# Output of a DFT surrogate for known or invented materials (not first-principles results)

Within ML-r2SCAN, MgCo<sub>8</sub>Ni<sub>4</sub>Rh<sub>8</sub> [I4/mmm] is found to have a plasma energy ħω_p (r2SCAN) of 4.75 eV.
Within ML-r2SCAN, Ca3La2Mg3Sn2Ir [Cmm2] is found to have an intraband plasma frequency of 1.99 eV.
Within ML-r2SCAN, BaSrNb<sub>2</sub>NO<sub>5</sub> [Pm] is found to have an intraband plasma frequency of 3.82 eV.
Within ML-r2SCAN+rVV10, CaInBi<sub>2</sub> [P4/mmm] is found to have an intraband plasma frequency of 6.83 eV.
Within ML-r2SCAN, ZnGeC [P-3m1] is found to have an intraband plasma frequency of 4.89 eV.
Within ML-r2SCAN, Ca4Cu7Mg6 [Im-3m] is found to have an intraband plasma frequency of 4.50 eV.
VFeRh2 [P4/mmm] was studied in ML-r2SCAN, where its intraband plasma frequency equals 5.03 eV.
Within ML-r2SCAN, HfPaRhPd [F-43m] is found to have an intraband plasma frequency of 4.86 eV.
Y<sub>8</sub>Zn<sub>3</sub>In<sub>2</sub>Ga<sub>3</sub> [Pma2] was studied in ML-r2SCAN, where its intraband plasma frequency equals 2.25 eV.
BiZrS<sub>2</sub> [R-3m] was studied in ML-r2SCAN, where its intraband plasma frequency equals 5.07 eV.
Within ML-r2SCAN+rVV10, Sr<sub>2</sub>InBiP [P2<sub>1</sub>/m] is found to have an intraband plasma frequency of 2.52 eV.
Within ML-r2SCAN, Hf<sub>4</sub>Mg<sub>3</sub>Cr<sub>2</sub>Ni<sub>12</sub>Ru<sub>5</sub> [Imm2] is found to have an intraband plasma frequency of 2.09 eV.
RhPdBi<sub>4</sub> [P4/mmm] was studied in ML-r2SCAN+rVV10, where its intraband plasma frequency equals 5.01 eV.
Sc<sub>6</sub>Ni<sub>2</sub>In [Immm] was studied in ML-r2SCAN, where its intraband plasma frequency equals 1.51 eV.
Within ML-r2SCAN, MgPd<sub>4</sub>Au<sub>4</sub> [Im-3m] is found to have an intraband plasma frequency of 5.64 eV.
Hf2Pt9Cu [P4/mmm] was studied in ML-r2SCAN, where its intraband plasma frequency equals 4.09 eV.
Within ML-r2SCAN, Sr<sub>2</sub>AuZr<sub>2</sub> [C2/m] is found to have an intraband plasma frequency of 1.97 eV.
La<sub>2</sub>ZnN<sub>2</sub> [I4/mmm] was studied in ML-r2SCAN, where its intraband plasma frequency equals 3.50 eV.
Sr4CuFe3O12 [Im-3m] was studied in ML-r2SCAN+U, where its intraband plasma frequency equals 3.05 eV.
Within ML-r2SCAN, TiAg<sub>15</sub>Pd<sub>22</sub>RuAu [Pmmm] is found to have an intraband plasma frequency of 3.81 eV.
Fe<sub>5</sub>Co<sub>4</sub>Pd [C2/m] was studied in ML-r2SCAN, where its intraband plasma frequency equals 6.03 eV.
Within ML-r2SCAN, MgTa5Ir6 [Immm] is found to have an intraband plasma frequency of 4.30 eV.
Ra<sub>3</sub>LaPd<sub>4</sub> [P2<sub>1</sub>/m] was studied in ML-r2SCAN, where its intraband plasma frequency equals 2.60 eV.
Within ML-r2SCAN, Ti2Ta2Ir [I4/mmm] is found to have an intraband plasma frequency of 4.64 eV.
Nb<sub>5</sub>Mo<sub>4</sub>Cu [P4/mmm] was studied in ML-r2SCAN, where its intraband plasma frequency equals 5.12 eV.
Within ML-r2SCAN, Mg5Rh6P [Immm] is found to have an intraband plasma frequency of 4.57 eV.
Within ML-r2SCAN, Ca<sub>2</sub>MgIn<sub>3</sub> [Fmmm] is found to have an intraband plasma frequency of 3.96 eV.
OAg [R-3m] was studied in an ML model of the bands' velocities (r2SCAN, with PBEsol's spin-orbit correction), where its plasma energy ħω_p (r2SCAN) equals 3.04 eV.
Within ML-r2SCAN, Rh<sub>3</sub>Ni<sub>2</sub> [Pnma] is found to have an intraband plasma frequency of 4.19 eV.
Within ML-r2SCAN, PtNbRuIr [F-43m] is found to have an intraband plasma frequency of 5.29 eV.
Within ML-r2SCAN, Rh<sub>2</sub>PtSi [I4/mmm] is found to have an intraband plasma frequency of 5.44 eV.
Within ML-r2SCAN, from the Fermi surface, Th<sub>9</sub>Sc<sub>2</sub>NiN<sub>6</sub> [Cmcm] is found to have a mean plasma energy ħω_p of 2.85 eV.